Pr₅GeBi₆Pt₄ (P3m1, no. 156) by ML-r²SCAN+rVV10 -> permittivity at 633 nm (ε2) 21.1
ScAl₂ (P6₃/mmc, no. 194) by ML-r2SCAN meta-GGA -> permittivity at 633 nm (ε2) 29.3
ZnCo₆Ni₁₈Sb₂ (Immm, no. 71) by ML-r2SCAN meta-GGA -> permittivity at 633 nm (ε2) 23.0
MgN₄ScGa₂ (P4/mmm, no. 123) by ML-r2SCAN meta-GGA -> permittivity at 633 nm (ε2) 1.2
VNi₆Si (P4/mmm, no. 123) by ML-r2SCAN meta-GGA -> permittivity at 633 nm (ε2) 39.1
Zn₂Tc₂Ni₂Ag₅Pt₆ (I4mm, no. 107) by ML-r2SCAN meta-GGA -> permittivity at 633 nm (ε2) 25.5
ZrGa₁₁Co₂Rh₅ (P2₁, no. 4) by ML-r2SCAN meta-GGA -> permittivity at 633 nm (ε2) 20.0
Al₂Cu₃ (Fdd2, no. 43) by ML-r2SCAN meta-GGA -> permittivity at 633 nm (ε2) 31.6
Sn₂Mg₃Al₂Ga (Cm, no. 8) by ML-r2SCAN meta-GGA -> permittivity at 633 nm (ε2) 37.7
Hf4In3Ga (P4/mmm) by ML-r2SCAN meta-GGA -> permittivity at 633 nm (ε2) 16.9
Y₁₂V₃Cu₂₁Sn₂₀ (Pm, no. 6) by ML-r2SCAN meta-GGA -> permittivity at 633 nm (ε2) 22.8
MgRhSn₂ (Cmcm, no. 63) by ML-r2SCAN meta-GGA -> permittivity at 633 nm (ε2) 21.4